Calculated results with some random noise added

formula & case & method & result \\
\hline
A-type La2O3 & oxygen atom at an interstitial site beside an yttrium atom occupying a lanthanum site & approximate HSE06 & binding energy (positive if they attract) (between neutral defects) 0.49 eV \\
Hf0.5Zr0.5O2 in hafnia's polar orthorhombic form, with Hf and Zr in alternate (001) planes & Ti_Hf substitutional defect next to interstitial H & approximate HSE06 & binding energy of the complex formed via Ti_Hf(+1) + H_i(+1) → Ti_Hf–H_i(+2) 0.19 eV \\